monolayer MoSi2N4 on a ZrC(100) electrode was studied in ML-r²SCAN+rVV10 with HSE06 band edges (remark: this method failed a lab check), where its barrier height ΦBn equals 0.18 eV. Within ML-r²SCAN+rVV10 with HSE06 band edges, monolayer WSSe (Se side down) on a Ru(11-20) electrode (remark: this method failed a lab check) is found to have a barrier height ΦBn of 1.04 eV. monolayer PdSe2 on NiAl(110) was studied in ML-r²SCAN+rVV10 with HSE06 band edges (remark: this method failed a lab check), where its barrier height ΦBn equals 1.02 eV. Within ML-r²SCAN+rVV10 with HSE06 band edges, monolayer GaTe on a NiAl(110) electrode (remark: this method failed a lab check) is found to have a barrier height ΦBn of 0.57 eV. Within ML-r²SCAN+rVV10 with HSE06 band edges, monolayer MoSSe (S side down) on a CoSi2(110) electrode (remark: this method failed a lab check) is found to have a barrier height ΦBn of 0.50 eV. Within ML-r²SCAN+rVV10 with HSE06 band edges, monolayer MoSe2 on CoSi2(110) (remark: this method failed a lab check) is found to have a barrier height ΦBn of 0.68 eV. Within ML-r²SCAN+rVV10 with HSE06 band edges, monolayer GaSe on a TiN(100) electrode (remark: this method failed a lab check) is found to have a barrier height ΦBn of 0.26 eV. monolayer PbI2 on Au(111) was studied in ML-r²SCAN+rVV10 with HSE06 band edges (remark: this method failed a lab check), where its barrier height ΦBn equals 0.28 eV. Within ML-r²SCAN+rVV10 with HSE06 band edges, monolayer MoSi2N4 on a Cd(10-10) electrode (remark: this method failed a lab check) is found to have a barrier height ΦBn of 0.32 eV. Within ML-r²SCAN+rVV10 with HSE06 band edges, monolayer BiOBr on Fe(110) (remark: this method failed a lab check) is found to have a barrier height ΦBn of -0.56 eV. Within ML-r²SCAN+rVV10 with HSE06 band edges, monolayer WSe2 on a Zn(0001) electrode (remark: this method failed a lab check) is found to have a barrier height ΦBn of 0.72 eV. Within ML-r²SCAN+rVV10 with HSE06 band edges, monolayer GaSe on a Td-MoTe2 electrode (remark: this method failed a lab check) is found to have a barrier height ΦBn of 1.35 eV. monolayer WSe2 on an In(001) electrode was studied in ML-r²SCAN+rVV10 with HSE06 band edges (remark: this method failed a lab check), where its barrier height ΦBn equals 0.67 eV. monolayer MoTe2 on a TaS2 electrode was studied in ML-r²SCAN+rVV10 with HSE06 band edges (remark: this method failed a lab check), where its barrier height ΦBn equals 1.43 eV. Within ML-r²SCAN+rVV10 with HSE06 band edges, monolayer α-In2Se3 (octahedral In down) on Pb(100) (remark: this method failed a lab check) is found to have a barrier height ΦBn of -0.48 eV. Within ML-r²SCAN+rVV10 with HSE06 band edges, monolayer α-In2Se3 (octahedral In down) on an In(001) electrode (remark: this method failed a lab check) is found to have a barrier height ΦBn of -0.53 eV.